Neural-network predictions (not calculations).

The Na<sub>i</sub> defect in O<sub>2</sub>Te (space group P4<sub>1</sub>2<sub>1</sub>2, no. 92) (in the growth regime where the defect forms most readily) was studied in ML-r2SCAN with HSE06 band edges (remark: further charges may be stable), where its E<sub>form</sub> (E<sub>F</sub> at midgap) equals 1.37 eV.

the β-In<sub>0.25</sub>Ga<sub>1.75</sub>O<sub>3</sub>/β-Al<sub>0.75</sub>In<sub>0.5</sub>Ga<sub>0.75</sub>O<sub>3</sub> heterojunction on β-Al<sub>0.25</sub>In<sub>0.5</sub>Ga<sub>1.25</sub>O<sub>3</sub>(001) was studied in an ML model of a dielectric-dependent hybrid + spin-orbit coupling (remark: this method failed a lab check), where its VBO (β-In<sub>0.25</sub>Ga<sub>1.75</sub>O<sub>3</sub> − β-Al<sub>0.75</sub>In<sub>0.5</sub>Ga<sub>0.75</sub>O<sub>3</sub>) equals -0.01 eV.

Within ML-r2SCAN+rVV10, a-Ga<sub>18.7</sub>B<sub>13.7</sub>Mg<sub>13.2</sub>O<sub>39.7</sub>N<sub>14.7</sub> (remark: a learned potential made the glass) is found to have a per-atom formation energy of -1.97 eV atom⁻¹.

The (0001) surface plane of Ag<sub>3</sub>NaS<sub>2</sub> (space group P-3m1, no. 164) was studied in ML-r²SCAN, where its surface energy γ equals 0.31 J m⁻².

ordered SrCuAs<sub>0.5</sub>P<sub>0.5</sub> (space group P-6m2, no. 187) was studied in ML-r2SCAN+rVV10, quasi-harmonic to first order, where its direction-averaged linear expansion coefficient α<sub>L</sub>(300 K) computed with the r2SCAN functional equals 13.9 ppm/K.

ordered Ba<sub>0.75</sub>Sr<sub>0.25</sub>Cu (space group Cm, no. 8) was studied in ML-r2SCAN+rVV10, where its ΔE<sub>f</sub> equals 0.02 eV atom⁻¹.

RuAl(110) on Zr-ended SrZrO3(010) (orthorhombic perovskite structure) was studied in ML-r2SCAN+rVV10 with HSE06 band edges, where its Schottky barrier Φ<sub>n</sub> equals 2.04 eV.

HfMoNb<sub>6</sub>Ti<sub>2</sub> (space group R-3m, no. 166) was studied in ML-r²SCAN, where its electron-phonon resistivity at 300 K equals 74 μΩ-cm.

The (010) surface plane of H<sub>2</sub>O<sub>5</sub>Pa<sub>2</sub> (space group Cmmm, no. 65) was studied in ML-r²SCAN, where its surface energy γ equals 0.49 J m⁻².

O<sub>6</sub>Ti<sub>3</sub>Y (space group Ia-3, no. 206) was studied in ML-r2SCAN+U, where its bulk modulus equals 177 GPa.

AuHf<sub>2</sub>Se<sub>2</sub> (space group Ibam, no. 72) was studied in ML-r²SCAN, where its ħω_p equals 2.79 eV.

Ba2Sr2In6SO12 (space group I-43m) was studied in ML-r²SCAN (remark: without LO-TO splitting), where its top zone-centre optical mode equals 687 cm-1.

Within ML-r²SCAN, Co<sub>9</sub>H<sub>7</sub> (space group P-31m, no. 162) is found to have a bulk modulus of 203 GPa.

The (110) surface plane of Ba<sub>5</sub>O<sub>8</sub>S<sub>7</sub>Sb<sub>4</sub> (space group P4/mmm, no. 123) (from the bulk band edges) was studied in ML-r²SCAN, where its E<sub>vac</sub> − E<sub>VBM</sub> equals 4.98 eV.

CuMg<sub>5</sub>O<sub>6</sub> (space group C2/m, no. 12) (temperature: 300 K) was studied in ML-r2SCAN+U, where its phonon thermal conductivity of the isotopically pure crystal equals 15.5 W/mK.

Within ML-r2SCAN+rVV10, BeCdSe<sub>2</sub> (space group Pmn2<sub>1</sub>, no. 31) is found to have a bulk modulus of 65 GPa.

Within ML-r2SCAN+rVV10, cubic CaF<sub>2</sub> (111) with a hexagonal Dy (10-10) overlayer (remark: this method failed a lab check) is found to have an ideal work of separation of 0.72 J m⁻².

The (001) surface plane of SSiY<sub>2</sub> (space group I4<sub>1</sub>/amd, no. 141) was studied in ML-r2SCAN+rVV10, where its electron work function equals 3.82 eV.

Within ML-r2SCAN+rVV10, F<sub>5</sub>P (space group I4/m, no. 87) is found to have a m<sub>e</sub>* of 0.77 m0.

Within ML-r2SCAN+rVV10 with HSE06 band edges, the N<sub>S</sub> defect in P<sub>2</sub>S<sub>7</sub> (space group P2<sub>1</sub>/c, no. 14) (remark: further charges may be stable) is found to have an acceptor level (0/-) above E<sub>v</sub> of 1.03 eV.

Within ML-r²SCAN, Ag<sub>3</sub>GaI<sub>4</sub> (space group Cmcm, no. 63) is found to have a ΔE<sub>f</sub> of -0.29 eV atom⁻¹.

a-Ge-Se-As (33 at.% Se and 26 at.% As, balance Ge) was studied in ML-r2SCAN with HSE06's shift (remark: a learned potential made the glass; this method failed a lab check), where its predicted optical band gap (Tauc) equals 0.71 eV.

Ra5SrS6 (space group C2/m) was studied in ML-HSE06, where its high-frequency dielectric constant equals 4.30.

Within ML-RPBE, the (100) surface plane of AlGa<sub>4</sub>Ni<sub>3</sub> (space group P4/mmm, no. 123) is found to have a RPBE adsorption energy of O of -0.43 eV.